# Output of a DFT surrogate for real and hypothetical materials

| Formula | Theory | Remark | Energy of formation [eV per atom] |
|---|---|---|---|
| amorphous Ga39S28Se17Te16 | ML-r²SCAN+rVV10 | a learned potential made the glass | -0.52 |
| amorphous SiO2-SrO-B2O3 (molar ratio 56.7:36.4:7) | ML-r²SCAN+rVV10 | a learned potential made the glass | -3.07 |
| amorphous Ga22Sb17Te61 | ML-r²SCAN+rVV10 | a learned potential made the glass | -0.15 |
| amorphous Bi2O3-La2O3 (42 mol% La2O3, balance Bi2O3) | ML-r²SCAN+rVV10 | a learned potential made the glass | -2.30 |
| amorphous Sc2O3-SnO2-Al2O3-In2O3 (molar ratio 26:42.5:20.5:11) | ML-r²SCAN+rVV10 | a learned potential made the glass | -2.75 |
| amorphous H25Pb75 (density 1.953 g/cm³) | ML-r²SCAN+rVV10 | a learned potential made the glass | 0.00 |
| amorphous Zr57Hf36La7 oxynitride with 41% N | ML-r²SCAN+rVV10 | a learned potential made the glass | -2.83 |
| amorphous ZrO2-Al2O3-TiO2 (molar ratio 78.5:10.5:11) | ML-r²SCAN+rVV10 | a learned potential made the glass | -3.56 |
| amorphous C58Ni42 (density 2.777 g/cm³) | ML-r²SCAN+rVV10 | a learned potential made the glass | 0.47 |
| amorphous TiO2/MgO-doped SiO2 (16 mol% TiO2 and 8 mol% MgO) | ML-r²SCAN+rVV10 | a learned potential made the glass | -3.00 |
| amorphous Fe42Ni29B20Si9 | ML-r²SCAN | a learned potential made the glass | -0.09 |
| amorphous P2O5/La2O3-doped SiO2 (5.6 mol% P2O5 and 5.6 mol% La2O3) | ML-r²SCAN+rVV10 | a learned potential made the glass | -2.98 |
| amorphous Ta2O5-GeO2-SiO2-SrO (molar ratio 43.9:36:11.5:8.6) | ML-r²SCAN+rVV10 | a learned potential made the glass | -2.75 |
| amorphous Nb2O5-ZrO2-SiO2 (molar ratio 25.8:41.5:32.7) | ML-r²SCAN+rVV10 | a learned potential made the glass | -3.11 |
| amorphous La2O3-SrO (molar ratio 37:63) | ML-r²SCAN+rVV10 | a learned potential made the glass | -3.31 |
| amorphous ZnO-GeO2-Ta2O5 (molar ratio 69.9:20.8:9.3) | ML-r²SCAN+rVV10 | a learned potential made the glass | -1.98 |